Approximate values from a learned model for real and hypothetical materials

When the Ba8V2ON8 (011) surface (space group P-1) is calculated with ML-r²SCAN+rVV10, the ionization potential is 1.9 eV. We ran ML-r2SCAN on Y2NiPdAl4 (space group Amm2) and found that its E_form is -0.8 eV atom⁻¹. We ran ML-r2SCAN on a neutral vacant antimony site in LaInSb (space group P4/nmm) (antimony-rich environment) and found that its formation energy is 2.2 eV. We ran ML-r2SCAN on CdGeN2 (space group I-42d) and found that its static dielectric constant κ is 12. We ran ML-r²SCAN+rVV10 with HSE06 band edges on the cubic aluminum phosphide (110)/tetragonal copper gallium diselenide (110) interface, coincidence cell 2 and found that its band offset VBM(AlP) − VBM(CuGaSe2) is -0.7 eV. When the Zr5Nb5SbP4 (100) surface (space group Im-3m) is calculated with ML-r²SCAN+rVV10, the surface formation energy is 2.1 J m⁻². When yttrium substituting for gallium in Ga2Te3 (space group I41/amd) (at the defect's most favorable μ limit) is calculated with ML-r²SCAN with HSE06 band edges (remark: further charges may be stable), the defect formation enthalpy with the Fermi energy at midgap is 1.2 eV. We ran ML-r²SCAN+rVV10 with HSE06 band edges on Si on Mg's site in Ag2MgSiTe4 (space group I-42m) (remark: further charges may be stable) and found that its charge-state transition level (+1/0) referenced to the VBM is 0.4 eV.